Within ML-r²SCAN with HSE06 band edges, YAu in contact with silicon(111) (remark: this method failed a lab check) is found to have an electron barrier of 0.3 eV.
Within ML-r²SCAN with HSE06 band edges, scandium antimonide in contact with gallium phosphide (100) (remark: this method failed a lab check) is found to have an electron barrier of 1.0 eV.
Within ML-r²SCAN with HSE06 band edges, TaRu in contact with c-BN(110) (remark: this method failed a lab check) is found to have an electron barrier of 3.1 eV.
Within ML-r²SCAN with HSE06 band edges, Zr$_{2}$Ni in contact with indium phosphide (100) (remark: this method failed a lab check) is found to have an electron barrier of 0.3 eV.
rhenium monosilicide in contact with beryllium telluride (110) was studied in ML-r²SCAN with HSE06 band edges (remark: this method failed a lab check), where its electron barrier equals 1.7 eV.
Ni$_{3}$Sn$_{4}$ in contact with cadmium selenide (000$\bar{1}$) was studied in ML-r²SCAN with HSE06 band edges (remark: this method failed a lab check), where its electron barrier equals 0.1 eV.
Nb$_{3}$Rh in contact with germanium(110) was studied in ML-r²SCAN with HSE06 band edges (remark: this method failed a lab check), where its electron barrier equals 0.5 eV.
Within ML-r²SCAN with HSE06 band edges, RhSn in contact with AlGaN$_{2}$(0001) (remark: this method failed a lab check) is found to have an electron barrier of 1.6 eV.